The numbers that follow are not calculations or measurements: all are machine-learned estimates of what the specified method would give. Some random noise has been added.

Modelling SiGe, ordered as zinc blende (the real alloy is random) containing the Cr_Si substitutional defect and the Pt-on-Si substitution as nearest neighbours with surrogate HSE06, one finds that the binding energy (energy released when two neutral defects form a neutral pair) is 0.65 eV.
Applied to the Pt(111)/Ti-ended 211 MAX-type Ti2AlC(0001) interface with a sheet density of 1.1e15 S atoms per cm² (remark: this method has passed no lab check, and failed one on pairs that react), surrogate r2SCAN+rVV10 gives the film-substrate work of separation (including relaxation, with the impurity remaining on the surface where it is more stable) as 1.4 J/m².
The segregation energy (best interface site versus semiconductor bulk, negative values favour pile-up) that surrogate r2SCAN assigns to Hf on Si(001) with a single S atom replacing Si at the interface (remark: an idealized interface) is about -3.0 eV.
The neutral complex binding energy for the 1NN complex of an interstitial Ta atom with Si at a site normally held by O in CeO2 (Fm-3m), according to surrogate HSE06, is 0.47 eV.
Going by surrogate r2SCAN, the relaxed separation work (lower of the values for leaving the impurity on the film or on the substrate) for the Au(111)/Ni2Si(210) (Co2Si structure) interface after the addition of 0.56 ML of Mn (remark: not checked against measurements) should be 2.55 J/m².
Result for the Mo_i defect adjacent to interstitial Ru in rutile GeO2, surrogate HSE06 level, neutral-state binding energy: -0.22 eV.
The association energy (energy released on pairing, with all species neutral) that surrogate HSE06 assigns to Nb at a site normally held by Si in the first coordination shell of W at an interstitial site in SiGe, ordered as zinc blende (the real alloy is random) is about 1.4 eV.
The surrogate r2SCAN functional places the relaxed work of adhesion for the Pd(001)/CaO(001) (rock salt structure) stack with C at an areal density of 10.5 nm^-2 between the layers (remark: not checked against measurements) at 0.43 J/m2.
Question: For Ca on Si(001) with Ti at an interstitial site at the interface (remark: an idealized interface), what is the segregation energy (negative when the best interface site is more stable than a site inside the semiconductor) in surrogate r2SCAN? Answer: -0.9 eV.
Modelling substitutional P on the Si site at the interface that Si(110) forms with Sr5Ge3 (remark: an idealized interface) with surrogate r2SCAN, one finds that the interface segregation energy is about -1.7 eV.
The surrogate r2SCAN result for the segregation energy per dopant atom of the N_i defect at the interface of Si(111) with an overlayer of ScSi (remark: an idealized interface) is about -3.05 eV.
The entry for rutile SnO2 with Cl substituting for O sitting right next to one Si atom in place of a host O atom records the surrogate HSE06 neutral-state binding energy as about 0.2 eV.
Surrogate HSE06 pair stabilization energy (energy saved by combining two neutral defects into a neutral complex) for the first-neighbour pair formed by one Au atom in place of a host Zr atom and a single Fe interstitial in Hf0.5Zr0.5O2 in hafnia's polar orthorhombic form, with Hf and Zr in alternate (001) planes: about 4.8 eV.
For Ag(111) deposited over 1.4e15 P atoms per square centimetre on C-ended WC(0001) (tungsten carbide structure) (remark: not checked against measurements), the relaxed work of separation (impurity left on the energetically preferred surface) at the surrogate r2SCAN level of theory is about 0.56 J/m2.
Method: surrogate r2SCAN; property: interface segregation energy; structure: the Cu interstitial placed at the Ni5Ga3 (relaxed from COD 1523251)-on-Si(111) interface (remark: an idealized interface); value: -1.5 eV.
If surrogate r2SCAN is used for substitutional Ga sitting between the Y film and the Ge(001) surface (remark: an idealized interface), the resulting segregation energy (final minus initial energy as the dopant leaves the semiconductor interior for the best interface site) is -0.91 eV.
